Surrogate-model predictions

{"compound": "zinc-blende InP", "system": "nearest-neighbor pair of a potassium atom at an interstitial site and an indium interstitial", "method": "ML-HSE06", "binding energy for In_i(+1) + K_i(+1) → In_i–K_i(+2) [eV]": -0.12}
{"compound": "α-GaN", "system": "interstitial Cr in the first coordination shell of Al at a site normally held by Ga", "method": "ML-HSE06", "binding energy of the pair in charge state +2 [eV]": 0.06}
{"compound": "β-Si3N4", "system": "Cd on the Si sublattice in the first coordination shell of Re on the Si sublattice", "method": "ML-predicted HSE06", "binding energy for E_F pinned at the valence band's top [eV]": 0.78}
{"compound": "ZnO", "system": "Pt in interstitial configuration carrying total charge +2, wurtzite", "method": "estimated r2SCAN", "migration enthalpy [eV]": 1.16}
{"compound": "β-Ga2O3", "space_group": "C2/m", "system": "one Cu atom in place of a host Ga atom and Ti substituting for Ga on neighbouring sites", "method": "ML-estimated HSE06", "remark": "shallow levels aren't counted", "(0/-1) level measured from the valence band maximum [eV]": 2.37}
{"compound": "diamond (C)", "system": "Si on the C site paired with a Cu atom at an interstitial site", "method": "surrogate HSE06", "remark": "shallow levels aren't counted", "+1/0 transition level relative to the CBM (downward) [eV]": 1.95}
{"compound": "ferroelectric orthorhombic HfO2", "system": "nearest-neighbor pair of a Be_i interstitial and Al in place of one Hf atom", "method": "ML-HSE06", "complex binding energy, Al_Hf(-1) + Be_i(-2) → Al_Hf–Be_i(-3) [eV]": 0.06}
{"compound": "4H-SiC", "system": "Ge_Si-Lu_C pair", "method": "surrogate HSE06", "binding energy (positive if they attract) (between neutral defects) [eV]": 0.24}